- PbF3 [No. 132]: ML-hybrid DFT (HSE06) predicted band-gap energy 3.29 eV
- PdB26N27 [P1]: ML-hybrid DFT (HSE06) predicted band-gap energy 1.79 eV
- NdAuO2Cl2 [No. 129], (001) surface plane: ML-r²SCAN+rVV10 (remark: 4f levels left out) E_vac − E_VBM 7.65 eV
- WMnAl2O6 [No. 2], (11-2) surface plane: ML-r²SCAN+U specific surface energy 1.34 J m-2